Learned estimates of DFT results for possibly hypothetical materials (not simulated directly).

## Li2MnRh2O5 (P3m1), (11-20) slab
ML-r²SCAN+U results
ionization energy: 4.28 eV

## NiTeO4 (P-42_1m), (201) slab
ML-r²SCAN+U+rVV10 results
ionization energy: 7.17 eV

## Ca2SnS4 (P2_1/m), (100) slab
ML-r²SCAN+rVV10 results
ionization energy: 6.15 eV

## Pb2TeO5 (Pnma), (111) slab
ML-r²SCAN results
ionization energy: 5.67 eV

## Mg2Nb2O7 (C2/m), (101) slab
ML-r²SCAN results
ionization energy: 7.63 eV

## Mg4TiN4 (P4_2/nmc), (001) slab
ML-r²SCAN results
ionization energy: 3.84 eV

## In2SiTe (P-4m2), (112) surface
ML-r²SCAN results
ionization energy: 4.95 eV

## RaCdSe2 (P2_1/c), (102) slab
ML-r²SCAN+rVV10 results
ionization energy: 4.67 eV

## Cs2SeBr6 (cesium hexabromoselenate) (Fm-3m), (100) slab
ML-r²SCAN+rVV10 results
ionization energy: 5.88 eV

## Mg4B2S6O25 (Pmm2), (101) slab
ML-r²SCAN results
ionization energy: 7.72 eV

## BeSiP2 (Pna2_1), (112) slab
ML-r²SCAN results
ionization energy: 5.59 eV

## BAsH4 (Pmn2_1), (110) slab
ML-r²SCAN+rVV10 results
ionization energy: 6.74 eV

## FePO4 (R32), (01-12) surface
ML-r²SCAN+U results
ionization energy: 8.13 eV

## RbBe4As3 (P4/mmm), (001) slab
ML-r²SCAN results
ionization energy: 1.21 eV

## MoO2 (P63/mmc), (0001) surface
ML-r²SCAN+D4 results
ionization energy: 6.38 eV

## Mo3B4O15 (Pm), (001) surface
ML-r²SCAN+U results
ionization energy: 8.55 eV

## Sr3MoO6 (R-3), (10-14) slab
ML-r²SCAN+rVV10 results
ionization energy: 4.28 eV

## AuBTeSe (Cc), (010) slab
ML-r²SCAN+rVV10 results
ionization energy: 5.22 eV

## BaCdBe(SO4)F4 (Amm2), (010) slab
ML-r²SCAN results
ionization energy: 7.67 eV

## KNbSeO6 (P-31c), (0001) surface
ML-r²SCAN results
ionization energy: 5.56 eV

## Bi3RuO6 (R-3), (0001) slab
ML-r²SCAN results
ionization energy: 3.51 eV

## SiSSe (Pnna), (011) slab
ML-r²SCAN+rVV10 results
ionization energy: 6.32 eV

## Pr6N3S4Cl (Pnma), (010) surface
ML-r²SCAN results
remark: 4f levels left out
ionization energy: 4.76 eV

## Zr2MnO6 (P-1), (011) slab
ML-r²SCAN results
ionization energy: 7.12 eV